Read every value below as a machine-learned estimate of what the stated method would give, not as a calculation or measurement. Some random noise has been added.

Estimated r2SCAN puts the dopant segregation energy for Na on Si (100) with one F atom in an interstitial position at the interface (remark: an idealized interface) at -3.6 eV.
Turning to a single Ag interstitial at the RhSi/SiGe (110) interface (remark: an idealized interface), the estimated r2SCAN segregation energy (minimum dopant energy over interface sites minus its energy within the semiconductor) amounts to about -2.09 eV.
Modelling Ag at an interstitial site at the junction of Ta<sub>2</sub>Si (CuAl2 type) and SiGe (100) (remark: an idealized interface) with estimated r2SCAN, one finds that the segregation energy (best interface site versus semiconductor bulk, negative values favour pile-up) is -1.9 eV.
Based on estimated r2SCAN, the minimum segregation energy (interface minus semiconductor interior, at the most favourable site) for an interface between Ti<sub>3</sub>Ga and Si (111) containing Bi substituting for Si (remark: an idealized interface) is estimated at about -1.29 eV.
Modelling La<sub>5</sub>Si<sub>3</sub> on Ge (111) with interstitial Pd at the interface (remark: an idealized interface) with estimated r2SCAN, one finds that the interface segregation energy (lowest-energy interface site minus semiconductor bulk site) is -2.2 eV.
In the estimated r2SCAN description of the Mg_Ge substitutional defect at an interface site in the Zr<sub>2</sub>Si/Ge (111) stack (remark: an idealized interface), the dopant segregation energy (best interface site relative to the semiconductor interior, negative if the interface is preferred) is -2.1 eV.
For Mn at an interstitial site located at the SiGe (100)/YGe boundary (remark: an idealized interface), the segregation energy (minimum dopant energy over interface sites minus its energy within the semiconductor) at the estimated r2SCAN level of theory is -1.8 eV.
The interfacial segregation energy obtained with estimated r2SCAN for substitutional Sb on the Si site located at the Si (110)/SrGe (relaxed from COD 2311053) boundary (remark: an idealized interface) is -1.8 eV.
The estimated r2SCAN number for the dopant segregation energy (positive if the dopant prefers the semiconductor interior to every interface site) of substitutional Be at the interface of Pt<sub>2</sub>Si on SiGe (100) (remark: an idealized interface) is -1.2 eV.
Entry for interstitial Al where GdSi<sub>2</sub> (ThSi2 type) meets Si (110) (remark: an idealized interface): estimated r2SCAN segregation energy (best interface site versus semiconductor bulk, negative values favour pile-up) = about -2.81 eV.
We report the estimated r2SCAN segregation energy (final minus initial energy as the dopant leaves the semiconductor interior for the best interface site) for an interface between Li and Si (100) containing an interstitial Zr atom (remark: an idealized interface) as -0.6 eV.
The estimated r2SCAN result for the segregation energy per atom (most stable interface position minus a position inside the semiconductor) of one B atom in place of a host Si atom sitting between the Ti<sub>2</sub>In<sub>5</sub> (relaxed from COD 7222709) film and the SiGe (100) surface (remark: an idealized interface) is -0.62 eV.
With exchange and correlation described by estimated r2SCAN, the best-site segregation energy (interface minus semiconductor interior) for interstitial Pt at the boundary between Si (110) and a film of ZrGa (relaxed from COD 1522708) (remark: an idealized interface) is -2.7 eV.
For an extra Sc atom between lattice sites at the interface that Si (111) forms with TiB<sub>2</sub> (remark: an idealized interface), the segregation energy per dopant atom at the estimated r2SCAN level of theory is -1.65 eV.
Estimated segregation energy (energy change on moving the dopant from inside the semiconductor to its most stable interface site) for the F_i defect at the interface between ScGa<sub>2</sub> and Si (100) (remark: an idealized interface) (estimated r2SCAN): about -2.61 eV.
